Estimated by a model fitted to DFT

ML-estimated r2SCAN+rVV10 run on CrSi2-type NbGe2 (0001) deposited on cubic ZrO2 (111) (remark: this method failed a lab check: work of separation) finished: work of separation = 1.35 J/m2
ML-estimated r2SCAN+rVV10 run on orthorhombic NiSi (001) deposited on trigonal CaCd2Sb2 (0001) (remark: this method failed a lab check: work of separation) finished: work of separation = 1.31 J/m2
ML-estimated r2SCAN+rVV10 run on orthorhombic PtGe2 (110) deposited on t-ZrO2 (100) (remark: this method failed a lab check: work of separation) finished: work of separation = 0.84 J/m2
ML-estimated r2SCAN+rVV10 run on MAX-phase V2GaC (0001) deposited on hexagonal NbN (10-10) finished: work of separation = 4.79 J/m2